Surrogate-model predictions for possibly hypothetical materials:

With an ML model of a dielectric-dependent hybrid+SOC, we obtain for a CaSnO3/BiSc0.75Al0.25O3 heterostructure, strained to La0.5Y0.5ScO3 (001) (remark: this method failed a lab check) an Ec(second layer) - Ec(first layer) of 0.20 eV.

With an ML model of a dielectric-dependent hybrid+SOC, we obtain for a KSb0.25Nb0.75O3/AgNbO3 heterostructure, strained to La0.5Y0.5Al0.25Lu0.75O3 (001) (remark: this method failed a lab check) an Ec(second layer) - Ec(first layer) of -0.05 eV.